Estimates for ideal, clean interfaces

Crystal	Method	Remark	Work of separation [J/m²]
Cmcm NiB(111) on I4/mcm Ta2Si(101)	ML-estimated r²SCAN+rVV10	-	4.3
film of hexagonal manganese antimonide (10$\bar{1}$0) on hexagonal silver aluminate (10$\bar{1}$0)	ML-estimated r²SCAN+rVV10	this method failed a lab check: work of separation	0.7
film of orthorhombic BaAu$_{2}$P$_{4}$(001) on cubic HoNiSb(110)	ML-estimated r²SCAN+rVV10	-	1.9
film of orthorhombic tungsten diphosphide (021) on tetragonal copper dialuminide (211)	ML-estimated r²SCAN+rVV10	-	2